Machine-learning estimates, not calculations

estimated r2SCAN+rVV10 gives the ZrPtGe(100)/LaRh2(100) interface a work of separation of 3.71 J/m².

estimated r2SCAN+rVV10 gives the ScSb(100)/Y5Si3(10-10) interface a work of separation of 1.72 J/m².

estimated r2SCAN+rVV10 predicts that the cubic GeTe(100)/RbHoS2(0001) interface has a work of separation of 0.24 J/m².

estimated r2SCAN+rVV10 predicts that P6/mmm YGa2(10-11) on Pnma CaZrO3(001) (remark: this method failed a lab check: work of separation) has a work of separation of 1.35 J/m².

estimated r2SCAN+rVV10 predicts that the NbB(010)/CsPbF3(110) interface (remark: this method failed a lab check: work of separation) has a work of separation of 1.17 J/m².

estimated r2SCAN+rVV10 predicts that the ScPd3(110)/GaF3(10-14) interface (remark: this method failed a lab check: work of separation) has a work of separation of 1.56 J/m².

estimated r2SCAN+rVV10 gives the Ti2AlN(0001)/MnIr(110) interface a work of separation of 5.34 J/m².

estimated r2SCAN+rVV10 gives the CuAu3(110)/PtIn2(111) interface a work of separation of 2.2 J/m².

estimated r2SCAN+rVV10 predicts that Pmn21 Cu2HgSiS4(010) on Fm-3m Xe(111) has a work of separation of 0.18 J/m².

estimated r2SCAN+rVV10 gives Fm-3m Co(110) on P-3m1 Rb2PtC2(10-10) (remark: this method failed a lab check: work of separation) a work of separation of 0.36 J/m².

estimated r2SCAN+rVV10 gives the ThN(110)/rhombohedral GeTe(11-20) interface (remark: this method failed a lab check: work of separation) a work of separation of 1.52 J/m².

estimated r2SCAN+rVV10 gives the NiAl(110)/FeP2(101) interface (remark: this method failed a lab check: work of separation) a work of separation of 3.13 J/m².

estimated r2SCAN+rVV10 gives C40-structured VSi2(0001) covered by Cu(001) (remark: this method has passed no lab check, and failed one on pairs that react) a work of separation of 3.36 J/m².

estimated r2SCAN+rVV10 gives the ThCu2P2(10-11)/CaO2(001) interface a work of separation of 1.91 J/m².

estimated r2SCAN+rVV10 predicts that the LaZn(110)/Co2FeAl(100) interface has a work of separation of 3.45 J/m².

estimated r2SCAN+rVV10 predicts that the ZrSi2(021)/Bi2Te2Se(0001) interface (remark: this method failed a lab check: work of separation) has a work of separation of 0.52 J/m².

estimated r2SCAN+rVV10 predicts that the TiAl3(112)/YPt3(110) interface has a work of separation of 4.58 J/m².

estimated r2SCAN+rVV10 gives the Nb3Te(100)/KHoS2(10-14) interface (remark: this method failed a lab check: work of separation) a work of separation of 1.25 J/m².

estimated r2SCAN+rVV10 gives the Ir(110)/Cu2WS4(001) interface (remark: this method failed a lab check: work of separation) a work of separation of 1.97 J/m².

estimated r2SCAN+rVV10 predicts that the TiO(001)/Sm2O2S(01-11) interface (remark: this method failed a lab check: work of separation) has a work of separation of 2.16 J/m².

estimated r2SCAN+rVV10 gives the Cu3Sn(100)/FePt(101) interface a work of separation of 3.31 J/m².

estimated r2SCAN+rVV10 gives Pm-3m HoRh(100) on P63/mmc InGaO3(10-12) (remark: this method failed a lab check: work of separation) a work of separation of 3.77 J/m².

estimated r2SCAN+rVV10 gives Pm-3m LaSn3(110) on Pm-3n V3Sn(110) a work of separation of 3.8 J/m².

estimated r2SCAN+rVV10 gives I-42d CdSnAs2(100) on P-4m2 InGaAs2(100) [zincblende (110)] a work of separation of 0.82 J/m².

estimated r2SCAN+rVV10 gives the SrAu2O4(110)/tetragonal GeO2(101) interface a work of separation of 1.95 J/m².

estimated r2SCAN+rVV10 predicts that the NbIr3(100)/TlSbTe2(0001) interface (remark: this method failed a lab check: work of separation) has a work of separation of 1.64 J/m².

estimated r2SCAN+rVV10 gives the PdCoO2(0001)/AgGaTe2(101) interface (remark: this method failed a lab check: work of separation) a work of separation of 2.65 J/m².

estimated r2SCAN+rVV10 gives the AlInN2(100) [wurtzite (11-20)]/AlGaAs2(100) [zincblende (110)] interface a work of separation of 1.56 J/m².

estimated r2SCAN+rVV10 gives the Cu3Ge(100)/Ni3C(10-14) interface a work of separation of 3.5 J/m².

estimated r2SCAN+rVV10 predicts that the V(110)/Si(111) interface (remark: this method failed a lab check: work of separation) has a work of separation of 3.98 J/m².

estimated r2SCAN+rVV10 gives P63/mmc Mg(10-10) on Fm-3m Li2Se(111) (remark: this method failed a lab check: work of separation) a work of separation of 0.35 J/m².

estimated r2SCAN+rVV10 gives the TiO2(101) [P42/mnm]/CoF2(100) interface a work of separation of 1.67 J/m².